BaCoAl6 (P4/mmm) / ML-r²SCAN / spectral width of the indefinite-permittivity range: 0.000 eV